Predictions of a model fitted to DFT for known or invented materials (not calculations):

crystal & space group & theory & effective mass of holes [m₀] \\
\hline
K3P11 & I41/amd & ML-r2SCAN+rVV10 & 4 \\
Hf2ZrV6O21 & P21/m & ML-r2SCAN+U & 7 \\
LiAlPb2Cl4 & Ccce, #68 & ML-r2SCAN+rVV10 & 0.4 \\
Ni4Mn2(P2O7)F6 & P312, #149 & ML-r2SCAN+U & 13 \\
Cs4Au6S5 & P31m & ML-r²SCAN & 6 \\
RbLiF2 & C2/c, #15 & ML-r²SCAN & 12 \\
Ca3AsP & P21/c, #14 & ML-r2SCAN+rVV10 & 1.1 \\
Ga4SnTe9 & P4, #75 & ML-r2SCAN+rVV10 & 0.9 \\
C15H17NO2 & P-1, #2 & ML-r2SCAN+rVV10 & 10 \\
AuGe(PO4)2 & C2/m & ML-r²SCAN & 5 \\
BaSrAlNbO6 & F-43m, #216 & ML-r²SCAN & 1.8 \\
NiTiTeO6 & P42nm & ML-r2SCAN+U & 4 \\
Ga2Ge2O7 & P21/c, #14 & ML-r²SCAN & 4 \\
CdAlAsSe & P3m1 & ML-r²SCAN & 0.6 \\
LaAlS3 & C2/m, #12 & ML-r2SCAN+rVV10 & 0.9 \\
CdGeSiO5 & C2/c, #15 & ML-r²SCAN & 4 \\
CdAsSe2Br & C2/m, #12 & ML-r2SCAN+rVV10 & 0.9 \\
GdAgP4O12 & P21/c, #14 & ML-r²SCAN & 31 \\
RaAuScSe2S & Cmcm, #63 & ML-r²SCAN & 0.6 \\
Rb3LaO3 & Imma, #74 & ML-r²SCAN & 2.8 \\
Sr4Fe2SbAsO12 & Fm-3m, #225 & ML-r2SCAN+U & 1.3 \\
Sr2CrO5 & C2/m & ML-r²SCAN & 3.0 \\
Cr2RhMn3(PO4)6 & P1 & ML-r2SCAN+U & 7 \\
KCl5 & Cm, #8 & ML-r2SCAN+rVV10 & 2.6 \\